Machine-learning estimates, not calculations

With ML-predicted HSE06, we obtain for the Cl_C-In_C pair in 4H-SiC a binding energy (positive if they attract) (Fermi level at the conduction band's bottom) of 0.18 eV.
Calculations on the Sc_Hf-Si_Hf complex in HfO2 (Pca21) with surrogate HSE06 (remark: shallow levels aren't counted) yield a transition level for 0/-1 relative to the VBM of 1.13 eV.
With ML-estimated HSE06, we obtain for a vacant Zr site paired with a F_i interstitial in monoclinic ZrO2 a binding energy at E_F = the host's own trapped hole's level of 0.25 eV.
With surrogate HSE06, we obtain for a complex of a Be_Al substitution and a Fe atom occupying an Al site in α-Al2O3 (remark: shallow levels aren't counted) a depth of the +1/0 level below the CBM of 7.07 eV.